Surrogate-model predictions

ML-r2SCAN+rVV10 run on P-421c Pd4Se(100) on Fd-3m YRh2(110) finished: ideal work of separation (W_sep) = 3.8 J m⁻²
ML-r2SCAN+rVV10 run on monoclinic Nb2Se3(10-1) deposited on hexagonal CdSe(11-20) (remark: this method failed a lab check: work of separation) finished: ideal work of separation (W_sep) = 0.4 J m⁻²